Estimated by a model fitted to DFT

surrogate r2SCAN+rVV10 run on CaTi2O4 (001) on Pd2B (101) finished: interface separation energy = 2.07 J/m²
surrogate r2SCAN+rVV10 run on CrO2 (110) on Mg2Ge (110) (remark: this method failed a lab check: work of separation) finished: interface separation energy = 2.44 J/m²